{"compound": "Ru2Zn2Pd3", "space_group": "R-3m, No. 166", "method": "ML-r²SCAN", "plasma frequency [eV]": 4.44}
{"compound": "MoSnTiO7", "space_group": "P21/m, No. 11", "method": "ML-r2SCAN+rVV10", "estimated band gap [eV]": 2.10}